IrPt<sub>5</sub>Ag<sub>2</sub> (I4/mmm) by ML-r²SCAN -> transverse sound speed 1.94 km/s
Ca<sub>5</sub>Cu<sub>6</sub>Au<sub>2</sub>F<sub>36</sub> (Pmmm) by ML-r²SCAN -> transverse sound speed 2.24 km/s
LaMnFe2 (R-3m) by ML-r²SCAN -> transverse sound speed 2.15 km/s
Cs<sub>2</sub>Sr<sub>2</sub>S<sub>3</sub> (R-3m) by ML-r2SCAN+rVV10 -> transverse sound speed 1.88 km/s
Cu<sub>2</sub>InNiS<sub>4</sub> (I-4) by ML-r²SCAN -> transverse sound speed 2.35 km/s
TiNbP<sub>2</sub> (Pmmn) by ML-r²SCAN -> transverse sound speed 4.19 km/s
Ca<sub>2</sub>Pd<sub>3</sub>Au<sub>3</sub> (Pmmm) by ML-r²SCAN -> transverse sound speed 1.92 km/s
nickel(II) orthosilicate (Ni<sub>2</sub>SiO<sub>4</sub>) (R-3m) by ML-r2SCAN+U -> transverse sound speed 4.32 km/s
C<sub>12</sub>H<sub>18</sub>Au<sub>2</sub>CuN<sub>6</sub> (P2<sub>1</sub>) by ML-r2SCAN+rVV10 -> transverse sound speed 1.42 km/s
Ti<sub>7</sub>Ta<sub>8</sub>WC<sub>16</sub> (P-1) by ML-r²SCAN -> transverse sound speed 4.60 km/s
Fe<sub>4</sub>Ru<sub>5</sub>Cu (P4/mmm) by ML-r²SCAN -> transverse sound speed 3.19 km/s
LaNi<sub>2</sub>B<sub>2</sub> (C2/c) by ML-r²SCAN -> transverse sound speed 2.81 km/s
LaTaS<sub>4</sub> (I4<sub>1</sub>/amd) by ML-r²SCAN -> transverse sound speed 1.86 km/s
Ti4CoPd3 (P4/mmm) by ML-r²SCAN -> transverse sound speed 2.66 km/s
Lu<sub>2</sub>Co<sub>3</sub>ZnGe<sub>4</sub> (P-4m2) by ML-r²SCAN -> transverse sound speed 2.32 km/s
MgSn<sub>2</sub>S<sub>4</sub> (C2/m) by ML-r²SCAN -> transverse sound speed 2.43 km/s
LaY<sub>2</sub>Pd<sub>2</sub> (P4/mbm) by ML-r²SCAN -> transverse sound speed 1.43 km/s
EuCo<sub>12</sub>Sn<sub>17</sub>Ir (Cmcm) by ML-r²SCAN -> transverse sound speed 2.62 km/s
Sr<sub>3</sub>Al<sub>2</sub>WO<sub>9</sub> (P-3m1) by ML-r²SCAN -> transverse sound speed 4.25 km/s
KRbBr<sub>2</sub>O<sub>6</sub> (R3m) by ML-r²SCAN -> transverse sound speed 1.88 km/s
Y<sub>2</sub>MnRu (P4/mmm) by ML-r²SCAN -> transverse sound speed 2.46 km/s
MnGaSi (P4mm) by ML-r²SCAN -> transverse sound speed 4.07 km/s
YBe<sub>3</sub>As<sub>3</sub> (R-3) by ML-r2SCAN+rVV10 -> transverse sound speed 3.55 km/s
LaTiAl<sub>4</sub>Ir (I4/mmm) by ML-r²SCAN -> transverse sound speed 3.25 km/s